At the ML-DD-RSH-CAM level, hydrogen in an interstitial position in WMoSe4 [Cmm2, #35] (remark: further charges may be stable) shows a (+/0) charge transition level above the VBM of 1.06 eV.